Rough figures, taken from calculations and perturbed at random.

The value we adopt for the approximate r2SCAN (VASP, relaxed) segregation energy E_seg from the bulk of aluminum replacing silicon at site 1 (surrounded by 2 Ge and 2 Si) in atomic layer 5 of sample 2 of an amorphous Ti₀.₅₀(Si,Ge)0.50 contact on Si₀.₅Ge₀.₅ is -0.42 eV.
The table lists the approximate r2SCAN (VASP, unrelaxed, k points: 4) segregation energy E_seg from the bulk for substitutional P on Si site 2 (1 Ti and 4 Si neighbors) in layer 2 of the a-Ti₀.₅₀Si₀.₅₀/Si interface (sample 26) as -0.34 eV.
What does approximate r2SCAN (VASP, unrelaxed, k points: 4) give for the segregation energy E_seg from the bulk of P for Si in plane 1 (site 1, with 1 Ti, 1 Ge and 2 Si as neighbours) at a contact of amorphous Ti0.50(Si,Ge)0.50 on Si0.5Ge0.5, sample 3? about -0.99 eV.
For substitutional P on Si site 1 (1 Co and 3 Si neighbors) in layer 1 of the a-Co₀.₅₀Si₀.₅₀/Si interface (sample 2), approximate r2SCAN (VASP, relaxed, k points: 4) gives the segregation energy E_seg from the bulk as -1.1 eV.
Here the segregation energy E_seg from the bulk for Sn for Si in plane 5 (site 3, with 4 Si as neighbours) at a contact of amorphous Ni0.50Si0.50 on Si, sample 4 is given by approximate HSE06 with spin–orbit coupling as about 0.36 eV.
The approximate r2SCAN (Ansatz, unrelaxed) number for the segregation energy E_seg from the bulk of sulfur replacing silicon at site 1 (surrounded by 3 Ge and 1 Si) in atomic layer 2 of sample 10 of an amorphous Ti₀.₅₀(Si,Ge)0.50 contact on Si₀.₅Ge₀.₅ is -1.4 eV.
We consider boron replacing silicon at site 1 (surrounded by 2 Ge and 2 Si) in atomic layer 1 of sample 13 of an amorphous Ti₀.₅₀(Si,Ge)0.50 contact on Si₀.₅Ge₀.₅, for which the approximate r2SCAN (VASP, relaxed, k points: 4) segregation energy E_seg from the bulk is -0.55 eV.
For substitutional P on Si site 3 (4 Co and 2 Si neighbors) in layer 1 of the a-Co₀.₅₀Si₀.₅₀/Si interface (sample 2), the approximate r2SCAN (VASP, relaxed) segregation energy E_seg from the bulk is about -0.65 eV.
With approximate HSE06 with spin–orbit coupling, the segregation energy E_seg from the bulk for silicon contacted by amorphous Hf₀.₅₀Si₀.₅₀ (sample 1) with B in place of Si at site 2 of plane 3 (4 neighboring Si atoms) is -1.06 eV.
Approximate HSE06 with spin–orbit coupling | the As-on-Si substitution with 1 Ni, 2 Ge and 2 Si neighbours at the a-Ni₀.₅₀(Si,Ge)0.50-on-Si₀.₅Ge₀.₅ contact (layer 2, site 4, sample 4) | segregation energy E_seg from the bulk | about -1.2 eV
